Predictions of a model fitted to DFT for real and hypothetical materials (not first-principles results):

Task: estimate the ML model of a learned potential result for Ge–Se glass (33 at.% Ge and 67 at.% Se).
Answer: density ρ 3.93 g cm⁻³